Surrogate-model predictions

With surrogate r2SCAN+rVV10, we obtain for the MnIr(110)/ZrRu(100) interface a work of interfacial separation of 4.65 J/m².